Predictions of a model fitted to DFT for materials that may not exist:

We ran ML-HSE06 on Ba4Ge3O10 (C2) and found that its predicted band gap is 5.23 eV.
When KInF3 (C2/m) is calculated with ML-HSE06, the predicted band gap is 4.02 eV.
We ran ML-HSE06 on Ni2CuBa (I-4m2) and found that its predicted band gap is 0.00 eV.
We ran ML-HSE06 on BaPbScFeO6 (F-43m) and found that its predicted band gap is 2.65 eV.
When Cs7K19Na3Pb7Cl43 (P21/c) is calculated with ML-HSE06, the predicted band gap is 4.81 eV.
We ran ML-HSE06 on PtSO4 (P21/c) and found that its predicted band gap is 3.27 eV.
We ran ML-DD-r2SCANH with spin-orbit coupling on Na2BaF4 (Cmcm) and found that its predicted band gap is 11.20 eV.
We ran ML-DD-RSH-CAM with spin-orbit coupling on Cs4Rb2Sn3Te12 (Pna21) and found that its predicted band gap is 1.68 eV.
We ran ML-HSE06 on KSrSb (P4/nmm) and found that its predicted band gap is 1.91 eV.
When BiAg15Al7[BO3(OH)](BO4)7 (P1) is calculated with ML-HSEsol, the predicted band gap is 1.84 eV.
When Mg11Si3Sn2O5 (C2/c) is calculated with ML-HSE06, the predicted band gap is 0.55 eV.
When TaS2BrCl (P-1) is calculated with ML-HSE06, the predicted band gap is 2.43 eV.